These calculated values have been blurred a little, so none is exact

Formula  Symmetry  System  Theory  Remark  Result
cubic MgO  #225  Sn_i migration, rock-salt, 2+ charge state  approximate HSE06  -  migration barrier in all three dimensions 1.69 eV
zinc-blende GaAs  #216  Cu at the Ga position next to a Li interstitial defect (Cu_Ga–Li_i)  approximate HSE06  -  E_b for neutral pair from neutral constituents (positive means attraction) 1.86 eV
HfZrO4  Pc  Sr on Hf's site, an ordered alloy  approximate HSE06  -  (2-/0) CTL above the VBM 1.37 eV
β-Ga2O3  #12  Mg at the Ga position next to Sn at the Ga position (Mg_Ga–Sn_Ga)  approximate HSE06  -  E_b for E_F at midgap (positive means attraction) 0.79 eV
diamond-cubic Ge  -  substitutional B dopant next to a F interstitial defect (B_Ge–F_i)  approximate HSE06  -  (2-/0) CTL above the VBM 0.77 eV
alpha-quartz SiO2  #154  P at the Si position next to S at the O position (P_Si–S_O)  approximate HSE06  -  (-/+) CTL above the VBM 6.39 eV
cubic ZnTe  -  Te vacancy next to a Te vacancy (V_Te–V_Te)  approximate HSE06  v_Te–v_Te can rearrange into a lower defect; v_Te can rearrange into a lower defect  E_b for V_Te^{×} + V_Te^{••} -> (V_Te-V_Te)^{••} (positive means attraction) 0.49 eV
wurtzite GaN  P63mc  Zn on Ga's site next to interstitial F  approximate HSE06  Zn_Ga–F_i can rearrange into a lower defect  (-/0) CTL above the VBM 1.53 eV
In2O3  Ia-3  Al migration by the interstitial mechanism, bixbyite, charge +3  approximate r2SCAN  -  migration barrier in all three dimensions 1.48 eV
theta-Al2O3  #12  Mg at the Al position next to Mg at the Al position (Mg_Al–Mg_Al)  approximate HSE06  -  E_b for Mg_Al^{×} + Mg_Al^{•} -> (Mg_Al-Mg_Al)^{•} (positive means attraction) 0.07 eV
monoclinic HfO2  #14  Ti at the Hf position next to a H interstitial defect (Ti_Hf–H_i)  approximate HSE06  -  (2-/0) CTL above the VBM 5.03 eV
4H-SiC  P63mc  B on C's site next to interstitial F  approximate HSE06  -  E_b for E_F at midgap (positive means attraction) 0.7 eV
2H-WSe2  #194  Re at the W position next to a Se vacancy (Re_W–V_Se)  approximate HSE06  the donor level of Re_W is probably too deep  E_b for E_F at the CBM (positive means attraction) 0.89 eV
cubic Y2O3  #206  Al at the Y position next to a H interstitial defect (Al_Y–H_i)  approximate HSE06  -  (+/2+) CTL below the CBM 4.73 eV
monoclinic ZrO2  #14  La at the Zr position next to Si at the Zr position (La_Zr–Si_Zr)  approximate HSE06  the host may rearrange around La_Zr–Si_Zr(+1)  E_b for La_Zr^{×} + Si_Zr^{•} -> (La_Zr-Si_Zr)^{•} (positive means attraction) 0.87 eV
cubic BAs  #216  As antisite on the B site next to a B vacancy (As_B–V_B)  approximate HSE06  -  E_b for As_B^{••} + V_B′ -> (As_B-V_B)^{•} (positive means attraction) 1.96 eV